Machine-learning estimates, not calculations

cubic LuIr2 (110)/W (110) [Im-3m] was studied in ML-estimated r²SCAN+rVV10, where its work of separation per unit area equals 5.06 J m⁻².